A fitted model's guesses.

ML-optB86b-vdW gives Na8TlBr (R3m, rhombohedral) an enthalpy of formation of -0.32 eV atom⁻¹.